ML-r2SCAN meta-GGA gives orthorhombic Co4Pd3Pt (space group Immm) a localised surface plasmon Q factor (−ε1/ε2) for 633 nm light of 0.5.
ML-r2SCAN meta-GGA predicts that orthorhombic Ga6Na5 (space group Cmmm) has a localised surface plasmon Q factor (−ε1/ε2) for 633 nm light of 0.1.
ML-r2SCAN meta-GGA gives trigonal AsCa3DySbSc (space group P-3m1) a localised surface plasmon Q factor (−ε1/ε2) for 633 nm light of 0.0.
ML-r2SCAN meta-GGA predicts that monoclinic La7Sc3 (space group C2/m) has a localised surface plasmon Q factor (−ε1/ε2) for 633 nm light of 0.6.
ML-r2SCAN meta-GGA predicts that tetragonal Nb2Rh2Ta3 (space group I4/mmm) has a localised surface plasmon Q factor (−ε1/ε2) for 633 nm light of 0.3.
ML-r2SCAN meta-GGA gives La6In2Co2Ni2Ir (space group I4/mmm) a localised surface plasmon Q factor (−ε1/ε2) for 633 nm light of 0.1.
ML-r2SCAN meta-GGA predicts that Ti2Zr3Hf4 (space group P-3m1) has a localised surface plasmon Q factor (−ε1/ε2) for 633 nm light of 0.2.
ML-r2SCAN meta-GGA predicts that tetragonal SbZr3 (space group P42/n) has a localised surface plasmon Q factor (−ε1/ε2) for 633 nm light of 0.0.
ML-r2SCAN meta-GGA predicts that SrCa2Nb3Al4Co3 (space group P42/mcm) has a localised surface plasmon Q factor (−ε1/ε2) for 633 nm light of 0.0.
ML-r2SCAN meta-GGA gives monoclinic Ag2Rh3Zn2 (space group C2/m) a localised surface plasmon Q factor (−ε1/ε2) for 633 nm light of 0.4.
ML-r2SCAN+rVV10 predicts that cubic NiPa (space group Fm-3m) has a localised surface plasmon Q factor (−ε1/ε2) for 633 nm light of 0.1.
ML-r2SCAN meta-GGA predicts that Sc4IrMn3 (space group Pmm2) has a localised surface plasmon Q factor (−ε1/ε2) for 633 nm light of 0.1.
ML-r2SCAN meta-GGA predicts that orthorhombic CaFe2Zn10 (space group Fmmm) has a localised surface plasmon Q factor (−ε1/ε2) for 633 nm light of 0.3.
ML-r2SCAN meta-GGA predicts that Ag8CuGa2 (space group C2/m) has a localised surface plasmon Q factor (−ε1/ε2) for 633 nm light of 1.7.
ML-r2SCAN meta-GGA predicts that orthorhombic CaMg5Mo2 (space group Immm) has a localised surface plasmon Q factor (−ε1/ε2) for 633 nm light of 0.3.
ML-r2SCAN meta-GGA predicts that Y3Sc10Nb2Cr3Pt6 (space group P-31m) has a localised surface plasmon Q factor (−ε1/ε2) for 633 nm light of 0.1.